{"compound": "CuNi₃O₆(100) surface", "space_group": "Cmmm, No. 65", "method": "an ML model of the study of adsorption in HSE06+D4 (starting from r2SCAN's structures)", "HSE06+D4 adsorption energy of oxygen [eV]": 2.96}
{"compound": "a-SiO₂/(Be,Nb)Ox/a-HfO₂ (Be:Nb = 75:25 in the interlayer)", "method": "ML-r2SCAN", "remark": "a learned potential made the glass; this method failed a lab check; the HfO2 is largely crystalline", "Vth change [V]": 0.086}
{"compound": "Ti₄AgS₂", "space_group": "Cmcm, No. 63", "method": "ML-r2SCAN", "rigidity modulus [GPa]": 55}
{"compound": "orthorhombic Sr₂Nb₂O₇ (010) covered by cubic MgS (100)", "method": "ML-r2SCAN+rVV10 with HSE06 band edges", "valence band offset ΔEv (positive if lower in the substrate) [eV]": 2.49}
{"compound": "NH₄OCN", "space_group": "C2, No. 5", "method": "ML-r2SCAN+rVV10", "conduction-band effective mass [m_e]": 0.89}
{"compound": "Ge/In0.125Al0.375Ga0.5As on GaP(001)", "method": "ML-HSE06 with spin–orbit coupling", "remark": "this method failed a lab check", "valence band offset ΔEv (positive if lower in the second layer) [eV]": 0.79}
{"compound": "amorphous Si₀.₆₁Al₀.₁₈Mg₀.₁₁La₀.₁O₁.₇₅", "method": "an ML model of a learned potential", "density (d) [g/cm3]": 2.84}
{"compound": "gold in palladium at 750 K", "method": "ML-r2SCAN", "free energy of solute segregation to grain boundaries [eV]": -0.15}
{"compound": "Ni (001) bonded to C-terminated W₂C (110)", "method": "ML-r2SCAN+rVV10", "remark": "this method failed a lab check", "W_sep [J/m2]": 3.90}
{"compound": "Tl (0001) bonded to Y₂SiO₅ (−111)", "method": "ML-r2SCAN+rVV10", "remark": "this method failed a lab check", "W_sep [J/m2]": 0.58}
{"compound": "amorphous P₀.₄₃Si₀.₄Zn₀.₁₇O₂.₀₄₅", "method": "ML-r2SCAN with HSE06's shift", "remark": "a learned potential made the glass; this method failed a lab check", "predicted Tauc gap energy ET [eV]": 6.14}
{"compound": "a-SiO₂/(Al,Sc)Ox/a-HfO₂ (Al:Sc = 75:25 in the interlayer)", "method": "ML-r2SCAN", "remark": "a learned potential made the glass; this method failed a lab check; the HfO2 is largely crystalline", "Vth change [V]": 0.070}
{"compound": "Cr5As4", "space_group": "I4/m", "system": "(310) surface", "method": "ML-r2SCAN+rVV10", "work function φ [eV]": 4.64}
{"compound": "Ge2WF8", "space_group": "P-1", "method": "ML-r2SCAN+U and HSE06", "high-frequency relative permittivity": 2.74}
{"compound": "La₄Sb₆Se₃O₂₀", "space_group": "Pc, No. 7", "method": "ML-r2SCAN+rVV10", "conduction-band effective mass [m_e]": 1.79}
{"compound": "La₂PdSi₆", "space_group": "Cmce, No. 64", "method": "ML-r2SCAN", "rigidity modulus [GPa]": 65}